| formula | symmetry | case | method | remark | result |
|---|---|---|---|---|---|
| junction between AlPSb (Sb fraction 0.75) and InAlP (In fraction 0.6875) grown on InP(110) | - | - | ML-HSE06 + spin-orbit coupling | this method failed a lab check | VBO (first layer relative to the second layer) 0.7 eV |
| Ba16Zn7CuPdPt7 | P6/mmm, no. 191 | - | ML-r2SCAN | - | bulk modulus 28 GPa |
| SrLiSeF | P4/nmm, no. 129 | - | ML-r2SCAN | - | optical permittivity ε_opt 3.8 |
| Si4Pd3Cu | P4/mmm | (104) surface | ML-r2SCAN | - | specific surface energy 0.9 J/m² |